{"compound": "Pt8NiGa2", "space_group": "C2/m", "method": "ML-r2SCAN", "cohesive energy per atom with spin-orbit coupling (SOC) [eV/atom]": 4.95}
{"compound": "Mg3Ta8PRh", "space_group": "P2_1/m", "method": "ML-r2SCAN", "cohesive energy per atom with spin-orbit coupling (SOC) [eV/atom]": 5.93}